Hf2ZrN4 in C2/m, #12 by ML-r2SCAN+rVV10 => formation enthalpy -1.9 eV atom⁻¹
Ga2SiPo in I-42d, #122 by ML-r2SCAN+rVV10 => formation enthalpy -0.1 eV atom⁻¹
MgNbMn in Pbca by ML-DFT-r2SCAN => formation enthalpy 0.1 eV atom⁻¹
Nb3Cu9Ir8 in P3m1, #156 by ML-DFT-r2SCAN => formation enthalpy -0.2 eV atom⁻¹